{"compound": "BaMg₂Sb₂", "space_group": "No. 164", "method": "ML-r²SCAN+rVV10", "distance to the next conduction band [eV]": 1.43}
{"compound": "Sc6Be2In4Se6S11", "space_group": "P1", "method": "ML-r²SCAN+rVV10", "distance to the next valence band [eV]": 0.039}
{"compound": "SrSi₃SO₁₀", "space_group": "No. 15", "method": "ML-r²SCAN shifted to the HSE06 gap", "onset of direct absorption at 1 per μm [eV]": 7.85}
{"compound": "Pd₂TaAl", "space_group": "No. 123", "method": "ML-DFT (r2SCAN)", "reflectance (550 nm) [%]": 48.6}
{"compound": "RbNa₂FeO₃", "space_group": "No. 59", "method": "ML-DFT (r2SCAN)", "electron polaron binding [meV]": 141}
{"compound": "Rh₃Ge₂", "space_group": "No. 63", "method": "ML-DFT (r2SCAN)", "interband ε2 (1.25 eV)": 26.4}
{"compound": "BaNbH7", "space_group": "P21", "method": "ML-DFT (r2SCAN)", "distance to the next valence band [eV]": 0.270}
{"compound": "Er₁₅SbTeAs₁₂Se₃", "space_group": "No. 8", "method": "ML-r²SCAN+rVV10", "mean sound speed [km/s]": 2.81}